# Estimates from a network trained on simulations for real and hypothetical materials

MgNiPdS3Te3 in R-3 was studied in ML-r2SCAN meta-GGA, where its average linear thermal expansion coefficient at 300 K equals 13.5 ppm/K.

BaGaSn2 in P21/m was studied in ML-r2SCAN meta-GGA, where its average linear thermal expansion coefficient at 300 K equals 17.5 ppm/K.

Within ML-r²SCAN+rVV10, quasi-harmonic to first order, CuPdPt7 in Pm is found to have a mean linear thermal expansion coefficient at 300 K from r2SCAN of 9.4 ppm/K.

AtBi5Ca8 in I-4 was studied in ML-r2SCAN meta-GGA, where its average linear thermal expansion coefficient at 300 K equals 18.4 ppm/K.